Machine-learning estimates (not simulated directly):

ML-r2SCAN meta-GGA run on W₂YSi₂C [P4/mmm], (001) face finished: hydrogen adsorption energy calculated with the r²SCAN functional = -0.46 eV
ML-BEEF-vdW, on RPBE's structures run on Mo₈Nb₁₂Sc₂Pd₇C₈S₃₂ [R3m], (0001) face finished: energy of adsorption Ead of oxygen at the BEEF-vdW level = 2.18 eV
ML-r2SCAN meta-GGA run on La4Te3AsS2 [P-31m], (0001) surface finished: hydrogen adsorption energy calculated with the r²SCAN functional = -0.17 eV
ML-RPBE run on MoS₂ [Fd3̄m], (100) face finished: ΔE_OH* (RPBE) = 0.55 eV
ML-r2SCAN meta-GGA run on ZnRhCa [Pnma], (011) face finished: oxygen adsorption energy calculated with the r²SCAN functional = -0.90 eV
ML-r2SCAN meta-GGA run on CuAl2Se4 [I-42m], (001) surface finished: r²SCAN adsorption energy of OOH = 4.30 eV
ML-r2SCAN meta-GGA run on Ta₁₂Ge₃P₃C₄N₂ [R3m], (112̄0) face finished: r²SCAN adsorption energy of CH₃ = -0.36 eV
ML-r2SCAN meta-GGA run on RuCo₆Fe [Pmmm], (012) face finished: r²SCAN adsorption energy of CO = -2.10 eV
ML-r2SCAN meta-GGA run on In3Se4S [R-3m], (0001) surface finished: r²SCAN adsorption energy of NH₃ = -0.78 eV
an ML model of the study of adsorption in HSE06 (starting from r²SCAN+rVV10's structures) run on Fe₂ZrSiP [I4mm], (110) face finished: HSE06 adsorption energy of O = -1.37 eV
an ML model of the study of adsorption in HSE06+D4 (starting from r²SCAN's structures) run on Mo4O5 [P42/nmc], (201) surface finished: hydrogen adsorption energy E_ads at the HSE06-D4 level = -1.01 eV
an ML model of the study of adsorption in HSE06+D4 (starting from r²SCAN's structures) run on Pt₅Sn [Cmmm], (131) face finished: fluorine adsorption energy E_ads at the HSE06-D4 level = 0.45 eV
ML-RPBE run on Pd3Ga [Pm-3m], (210) surface finished: RPBE adsorption energy of N = 1.05 eV
an ML model of the study of adsorption in HSE06 (starting from r²SCAN's structures) run on SnIn₂Te [I4̄2d], (112) face finished: HSE06 adsorption energy of H = 0.31 eV
ML-RPBE run on Nb2OC [P63/mmc], (10-13) surface finished: RPBE adsorption energy of C = 1.45 eV
ML-BEEF-vdW, on RPBE's structures run on Zr₂Mg₁₀Si₃C [P6₃/mmc], (213̄0) face finished: energy of adsorption Ead of oxygen at the BEEF-vdW level = -2.36 eV